Machine-learning estimates, not calculations

Calculations on the Ag(Si)-Cu(i) associate in quartz (SiO2) (P3_221) with ML-hybrid DFT (HSE06) yield a binding energy (positive if they attract) (Fermi level at the valence band's top) of 1.07 eV.